{"compound": "largely disordered MgSr–amorphous HfO2 interface, with 4.5 O/nm² at the interface", "method": "ML-r2SCAN", "remark": "a learned potential made the glass; this method failed a lab check", "metal gate effective work function [eV]": 3.29}
{"compound": "GaMg4Co", "space_group": "Pmma", "system": "(102) surface", "method": "ML-r2SCAN", "surface energy σ [J/m²]": 0.94}
{"compound": "CaMgCu2", "space_group": "Pnma, orthorhombic", "system": "neutral Ca-site vacancy (V(Ca)), Ca-rich regime", "method": "ML-r2SCAN", "formation energy [eV]": 2.16}
{"compound": "lithium thulium oxide", "space_group": "R-3m, rhombohedral", "method": "ML-r2SCAN", "bulk elastic modulus [GPa]": 103}
{"compound": "Ca (001)/CaO (110)", "method": "ML-r2SCAN+rVV10", "remark": "this method failed a lab check", "W_sep [J/m²]": 1.40}
{"compound": "CsTlCl2", "space_group": "R-3m, rhombohedral", "method": "ML-r2SCAN", "average lattice thermal conductivity κL at room temperature without isotope scattering (Boltzmann transport equation, r2SCAN) [W/(m K)]": 0.53}
{"compound": "Sc4ZnCuBi2", "space_group": "Pmmn, orthorhombic", "method": "ML-r2SCAN", "formation energy [eV/atom]": -0.52}
{"compound": "Ti7AlCuMo4Pd2", "space_group": "P21/m", "method": "ML-r2SCAN", "plasma frequency [eV]": 2.84}
{"compound": "CuPd (110)/YAlO3 (010)", "method": "ML-r2SCAN+rVV10", "remark": "this method failed a lab check", "W_sep [J/m²]": 1.91}
{"compound": "CaLaY2", "space_group": "R-3m", "method": "ML-r2SCAN", "formation energy [eV/atom]": 0.08}
{"compound": "Cs2ScI5", "space_group": "I4mm", "method": "ML-r2SCAN+rVV10", "effective mass (holes) [m_e]": 1.23}
{"compound": "C2/m MgMoO4(010) on F-43m ZnS(110)", "method": "ML-r2SCAN+rVV10 with HSE06 band edges", "valence-band edge of MgMoO4 above that of ZnS [eV]": -2.04}